Estimates, from a fitted model

# ML-estimated enthalpy of formation ΔH_f [eV/atom]; ML-estimated melting point [K]
TlCu3Se2 | -0.22 933
CsCeF4 | -3.94 1283
AgSe | -0.10 867
Zr2In3 | -0.46 1614
Pr₆O₅ | -2.82 2109
Gd₁₃Lu₃O₂₄ | -3.82 2574
MnSi₃ | -0.22 1402
SiCl3 | -1.32 225